Estimated by a model fitted to DFT

Task: estimate the surrogate HSE result for the Cu$_\text{i}$-Cu$_\text{i}$ associate in cubic C in Fd$\bar{3}$m.
Answer: binding energy (positive if they attract) (between neutral defects) 2.03 eV

Q: What does ML-HSE give for Ag migration by the interstitial mechanism in HfSiO4 in I41/amd (zircon-type, charge +2)?
A: The migration barrier is 0.32 eV.

Q: What does surrogate HSE give for K in an interstitial position neighboring vanadium in an interstitial position in AlN?
A: The binding energy (positive if they attract) (K_i(+1) + vanadium_i(+2) → K_i–vanadium_i(+3)) is -0.76 eV.

Q: What does ML-HSE give for the Hf$_\text{Zr}$-W$_\text{Zr}$ associate in m-ZrO$_{2}$ (remark: shallow levels aren't counted)?
A: The transition level above valence band (0/-1) is 4.83 eV.

Task: estimate the surrogate HSE result for the Be$_\text{Hf}$-Ti$_\text{Hf}$ associate in monoclinic HfO$_{2}$ (remark: shallow levels aren't counted).
Answer: transition level above valence band (-2/-3) 4.26 eV

Q: What does estimated HSE give for the Mg$_\text{C}$-Zn$_\text{Si}$ associate in 4H-SiC?
A: The binding energy (positive if they attract) (Mg_C(0) + Zn_Si(-2) → Mg_C–Zn_Si(-2)) is 1.15 eV.

Task: estimate the ML-HSE result for the Ga$_\text{B}$-Ti$_\text{B}$ associate in cubic BN in F$\bar{4}$3m (remark: shallow levels aren't counted).
Answer: transition level above valence band (0/-1) 4.82 eV

Q: What does ML-estimated HSE give for Ga on Al's site next to Nb on Al's site in theta-Al2O3 in C2/m?
A: The binding energy (positive if they attract) (between neutral defects) is 0.07 eV.

Q: What does surrogate HSE give for the C$_\text{Ti}$-Sn$_\text{Ti}$ associate in tetragonal SrTiO$_{3}$?
A: The binding energy (positive if they attract) (between neutral defects) is 0.03 eV.

Task: estimate the ML-estimated HSE result for the Be$_\text{In}$-Sn$_\text{Ga}$ associate in monoclinic InGaZnO$_{4}$ in P2/m (modeled as an ordered alloy).
Answer: binding energy (positive if they attract) (Fermi level at the valence band's top) -0.05 eV

Task: estimate the ML-predicted HSE result for the Be$_\text{W}$-N$_\text{Se}$ associate in 2H-WSe$_{2}$ in P6$_{3}$/mmc (remark: shallow levels aren't counted).
Answer: transition level above valence band (0/-1) 0.19 eV

Task: estimate the ML-HSE result for Te on Si's site next to interstitial Li in diamond cubic Si in Fd-3m (remark: shallow levels aren't counted).
Answer: transition level below conduction band (+3/+2) 0.91 eV